Calculated results with some random noise added

Calculations on In on Hf's site next to interstitial H in monoclinic HfO2 in P21/c with approximate hybrid DFT (HSE06) yield a transition level below conduction band (0/-2) of 1.22 eV.